Surrogate-model predictions

Compound, Theory, Remark, Result
CoSi(110) on top of Fe(110), ML-estimated r²SCAN+rVV10, -, interface separation energy 3.91 J m-2
Nb3Si2(100) on top of Nb5Si3(110), ML-estimated r²SCAN+rVV10, -, interface separation energy 4.16 J m-2
Pt(111)/Nb2C(0001), ML-estimated r²SCAN+rVV10, "this method has passed no lab check, and failed one on pairs that react", work of interfacial separation per unit area 5.98 J m-2
FePt(001) on top of Ba2ZnN2(101), ML-estimated r²SCAN+rVV10, this method failed a lab check: work of separation, interface separation energy 0.59 J m-2
YB2(10-11) on top of NdPt2(111), ML-estimated r²SCAN+rVV10, -, interface separation energy 3.07 J m-2
I4/mcm Zr2Si(001) on I-42d AgAlTe2(101), ML-estimated r²SCAN+rVV10, this method failed a lab check: work of separation, interface separation energy 2.16 J m-2
Li(100) on top of MgTa2O6(101), ML-estimated r²SCAN+rVV10, this method failed a lab check: work of separation, interface separation energy 1.52 J m-2
Co2AlSi2(01-11) on top of TaIr3(100), ML-estimated r²SCAN+rVV10, -, interface separation energy 5.34 J m-2
CuPd(110)/K-terminated KMgF3(001), ML-estimated r²SCAN+rVV10, this method failed a lab check: a work of adhesion's change between two substrates, work of interfacial separation per unit area 0.38 J m-2
Pm-3m TbHg(100) on Fd-3m LuRh2(111), ML-estimated r²SCAN+rVV10, -, interface separation energy 3.69 J m-2
KCl(100) on top of cubic GeTe(110), ML-estimated r²SCAN+rVV10, -, interface separation energy 0.22 J m-2
P63/mmc Zr(0001) on Immm CsS(011), ML-estimated r²SCAN+rVV10, this method failed a lab check: work of separation, interface separation energy 1.89 J m-2